Surrogate-model predictions

| formula | space group | case | theory | remark | result |
|---|---|---|---|---|---|
| bixbyite In2O3 | - | F_i interstitial next to an O_i interstitial | ML-predicted HSE06 | - | binding energy of the complex formed via F_i(-1) + O_i(+1) → F_i–O_i(0) 0.73 eV |
| rutile GeO2 | - | substitutional carbon on the oxygen sublattice next to a Zr_Ge substitution | ML-predicted HSE06 | - | stabilization energy of the pair in C_O(+4) + Zr_Ge(0) → C_O–Zr_Ge(+4) 0.21 eV |
| silicon | - | nearest-neighbour configuration of the Co_i defect and the Ni_i defect | ML-estimated HSE06 | shallow levels aren't counted | (+1/0) level measured from the valence band maximum 1.02 eV |
| quartz (SiO2) | P3221 | complex of a Fe_Si substitution and a F_i interstitial | surrogate HSE06 | shallow levels aren't counted | position of the +1/0 level above the VBM 0.36 eV |
| zinc-blende CdTe | - | diffusing Hf interstitials in charge state +1 | ML-predicted HSE06 | - | migration energy 1.34 eV |
| rock-salt MgO | - | Cu on Mg's site next to interstitial Cr | ML-predicted HSE06 | shallow levels aren't counted | ε(+2/+1) referenced to the valence band edge 2.53 eV |
| sapphire (Al2O3) | - | nearest-neighbour pair of As substituting for O and Ge occupying one Al site | ML-HSE06 | - | Fermi-level-dependent binding energy at the valence band's top -1.67 eV |
| tetragonal SrTiO3 | - | complex of P substituting for Sr and a Sc_Ti substitution | ML-estimated HSE06 | - | energy released by the reaction P_Sr(+3) + Sc_Ti(-1) → P_Sr–Sc_Ti(+2) 0.27 eV |
| zinc-blende ZnTe | - | P_Te-F_i pair | surrogate HSE06 | - | fixed-charge binding energy for P_Te(-1) + F_i(+1) → P_Te–F_i(0) 0.94 eV |
| zinc-blende GaAs | F-43m | Mn on the Ga sublattice directly beside a single Ti atom replacing Ga | estimated HSE06 | - | binding energy (positive if they attract) (Fermi level at mid-gap) 0.4 eV |
| monoclinic HfO2 | P21/c | first-neighbour pair formed by interstitial Na and the Sn_Hf substitutional defect | ML-predicted HSE06 | - | complex binding energy for total charge -1 0.75 eV |
| Cu2O | Pn-3m | Cr in interstitial configuration carrying total charge +3, cuprite | surrogate r2SCAN | - | migration enthalpy 0.88 eV |
| wurtzite ZnO | - | complex of Li in place of one Zn atom and an extra, interstitial Mn atom | ML-estimated HSE06 | - | fixed-charge binding energy (q = +1) 1.78 eV |
| monoclinic ZrO2 | P21/c | Ge at a site normally held by Zr immediately neighbouring the W_Zr substitutional defect | estimated HSE06 | - | binding energy of the neutral pair 0.2 eV |
| β-Si3N4 | - | one Na atom in place of a host Si atom and As substituting for N side by side | ML-predicted HSE06 | - | binding energy with pair and constituents neutral 3.89 eV |
| HfSiO4 | I41/amd | Al on Hf's site next to W on Si's site | ML-predicted HSE06 | shallow levels aren't counted | ε(0/-1) above the valence band maximum 4.53 eV |
| diamond (C) | - | Pd on C's site next to interstitial Li | surrogate HSE06 | shallow levels aren't counted | ε(0/-1) referenced to the valence band edge 3.06 eV |
| rutile TiO2 | - | +3 state of F substituting O and migrating via a O vacancy | ML-predicted r2SCAN | - | migration energy 0.94 eV |
| α-SnO | P4/nmm | Mg atom occupying a Sn site paired with a vacancy on the Sn site | surrogate HSE06 | - | Fermi-level-dependent binding energy at the valence band's top 0.44 eV |
| zinc-blende ZnSe | - | Al at a Zn site next to a vacant Zn site | estimated HSE06 | shallow levels aren't counted | depth of the +1/0 level below the CBM 2.09 eV |
| zinc-blende ZnS | - | single P atom replacing Zn paired with the N-on-S substitution at nearest-neighbour distance | ML-predicted HSE06 | - | binding energy (positive if they attract) (N_S(-1) + P_Zn(-1) → N_S–P_Zn(-2)) -0.02 eV |
| wurtzite BeO | - | Hf_Be-Li_i pair | ML-HSE06 | - | E_B (neutral) 2.19 eV |
| zinc-blende GaP | - | 1NN complex of Mn at a site normally held by Ga with a single S atom replacing P | surrogate HSE06 | - | binding energy (positive if they attract) (Mn_Ga(-1) + S_P(+1) → Mn_Ga–S_P(0)) 0.79 eV |
| HfZrO4 | Pc | complex of a Fe_Zr substitution and silicon replacing a hafnium atom, an ordered alloy | ML-predicted HSE06 | - | binding energy (Fermi level at mid-gap) 0.26 eV |